Estimates, from a fitted model

For each compound: ML-estimated forbidden gap [electronvolts]; ML-estimated Debye temperature [K]; ML-estimated static dielectric constant; ML-estimated heat of formation [eV per atom]; ML-estimated fusion temperature [kelvins]
RbHgAs3O9 is 3.36, 290, 9.3, -1.40, 1032
Dy3Mg0.375Ca0.125SiS7 is 2.68, 310, 15.3, -1.90, 1598
Sr2AgSi3 is 0.36, 340, 20.3, -0.49, 1462
PRhSe4 is 1.19, 200, 11.7, -0.35, 986
La2ZnS4 is 2.74, 280, 17.9, -2.04, 1668
EuSn0.95Co0.05F7 is 4.57, 270, 6.3, -3.33, 1030
KAgNiO2 is 1.72, 240, 10.3, -1.02, 1183
SeCl2O is 4.24, 150, 5.5, -0.57, 257
CoSeCl is 1.48, 230, 8.7, -0.63, 909
KInP2Sb0.01S6.99 is 2.79, 210, 9.4, -0.65, 886
Ag0.25Cs0.75F is 4.73, 160, 8.3, -2.41, 794
CaAg2SnS4 is 1.74, 190, 12.0, -0.83, 1142
VH8Cs2F5 is 3.61, 220, 5.0, -1.49, 514
CsPrCd3Hg2Te7 is 1.27, 140, 15.0, -0.71, 1084
La0.93Bi1.07S3 is 0.96, 240, 44.7, -1.33, 1406
KSb(MoO4)2 is 3.08, 250, 14.7, -1.94, 914